{"compound": "K3La3Si4C", "space_group": "R-3c", "method": "ML-r2SCAN", "bulk modulus [GPa]": 29.4}
{"compound": "Ag3(HF)2(HSeO4)(SeO4)", "space_group": "C2", "method": "ML-r2SCAN", "bulk modulus [GPa]": 32.6}
{"compound": "Zr4Sc3TaNb4Cu3", "space_group": "Cm", "method": "ML-PBEsol", "bulk modulus [GPa]": 116}
{"compound": "PbCrIO6", "space_group": "P312", "method": "ML-r2SCAN+rVV10", "bulk modulus [GPa]": 111}
{"compound": "La2Y4W3C6S6", "space_group": "Cm", "method": "ML-r2SCAN", "bulk modulus [GPa]": 103}
{"compound": "Cs4V2TiNiAs4", "space_group": "I222", "method": "ML-r2SCAN+rVV10", "bulk modulus [GPa]": 25.8}
{"compound": "La2Al3AuGe4", "space_group": "Amm2", "method": "ML-r2SCAN", "bulk modulus [GPa]": 80}
{"compound": "C20H16V4O16Yb2", "space_group": "P-1", "method": "ML-r2SCAN+rVV10", "bulk modulus [GPa]": 25.5}